Estimated by a model fitted to DFT

crystal, space group, case, theory, remark, result
α-Al2O3, R-3c, complex of a tungsten-for-aluminum substitution and the nitrogen interstitial, surrogate HSE06, shallow levels aren't counted, (0/1-) defect level above the top of the valence band 5.88 eV
hexagonal BN, -, complex of a carbon-for-boron substitution and a sodium-for-boron substitution, estimated HSE06, -, "E_b (E_F = E_v + E_g/2, positive = bound) 2.85 eV"
zinc-blende InP, F-43m, complex of a silicon-for-indium substitution and the carbon interstitial, ML-estimated HSE06, -, "E_b ((Si_In–C_i)^× formed from Si_In^• + C_i′, positive = bound) 1.09 eV"
C, Fd-3m, complex of a substitutional fluorine dopant and a substitutional sulfur dopant, surrogate HSE06, shallow levels aren't counted, (0/1-) defect level above the top of the valence band 3.46 eV
ZB GaAs, -, complex of a sodium-for-gallium substitution and an oxygen-for-arsenic substitution, surrogate HSE06, shallow levels aren't counted, (0/1-) defect level above the top of the valence band 0.08 eV
HfZrO4, Pc, "complex of a beryllium-for-hafnium substitution and a tantalum-for-zirconium substitution, ordered alloy structure", surrogate HSE06, -, "E_b (n-type limit, E_F = E_c, positive = bound) -0.51 eV"
c-Si, -, complex of a substitutional palladium dopant and the nitrogen interstitial, estimated HSE06, shallow levels aren't counted, (0/1-) defect level above the top of the valence band 0.75 eV
InGaZnO4, P2/m, "complex of a native oxygen interstitial and the vanadium interstitial, ordered alloy structure", surrogate HSE06, shallow levels aren't counted, (1+/0) defect level above the top of the valence band 2.81 eV
B4 ZnO, -, complex of the iron interstitial and the lithium interstitial, surrogate HSE06, shallow levels aren't counted, (2+/1+) defect level above the top of the valence band 2 eV
hexagonal La2O3, -, complex of an arsenic-for-oxygen substitution and a niobium-for-lanthanum substitution, estimated HSE06, -, "E_b ((As_O–Nb_La)^× formed from As_O′ + Nb_La^•, positive = bound) 1.25 eV"
baddeleyite-type HfO2, -, complex of the lithium interstitial and the nickel interstitial, estimated HSE06, -, "E_b ((Li_i–Ni_i)^•• formed from Li_i^• + Ni_i^•, positive = bound) -0.13 eV"
bixbyite In2O3, Ia-3, complex of a chlorine-for-oxygen substitution and a magnesium-for-indium substitution, ML-estimated HSE06, -, "E_b (neutral pair from neutral constituents, positive = bound) 2.7 eV"